{"compound": "intermetallic Zr2Mn9V3In10", "space_group": "Immm", "method": "ML-r²SCAN", "degree of spin polarisation at the Fermi energy [%]": -13}